Machine-learning estimates, not calculations

At the ML-estimated r²SCAN+rVV10 level, P-3m1 TiSe2(0001) on P6/mmm CoSn(0001) shows a work of separation of 1.31 J/m².